Rough figures, taken from calculations and perturbed at random

4H-SiC (P63mc), C on Si's site next to interstitial F; approximate hybrid DFT (HSE06) (remark: C_Si–F_i can rearrange into a lower defect); E_b (isolated defects minus complex) for (C_Si-Fᵢ)⁻ from C_Si⁰ + Fᵢ⁻ -0.39 eV
wurtzite GaN (P63mc), F on N's site next to a vacancy of Ga; approximate hybrid DFT (HSE06); E_b (isolated defects minus complex) for neutral defects 5.26 eV
rock-salt MgO, Ga_Mg-Hᵢ; approximate hybrid DFT (HSE06); E_b (isolated defects minus complex) for (Ga_Mg-Hᵢ)²⁻ from Ga_Mg⁻ + Hᵢ⁻ 0.4 eV
monoclinic HfO₂, Al_Hf-Ti_Hf; approximate hybrid DFT (HSE06); E_b (isolated defects minus complex) for (Al_Hf-Ti_Hf)⁻ from Al_Hf⁻ + Ti_Hf⁰ 0.3 eV
C (Fd-3m), P on C's site next to a vacancy of C; approximate hybrid DFT (HSE06); E_b (isolated defects minus complex) for (P_C-Vac_C)⁰ from P_C⁺ + Vac_C⁻ 6.1 eV
quartz (SiO₂) (P3₂21), S_O-Sn_Si; approximate hybrid DFT (HSE06); E_b (isolated defects minus complex) for (S_O-Sn_Si)⁰ from S_O⁰ + Sn_Si⁰ 1.54 eV
β-Si₃N₄, Al_Si-C_N; approximate hybrid DFT (HSE06); (+/0) charge transition level above the VBM 0.05 eV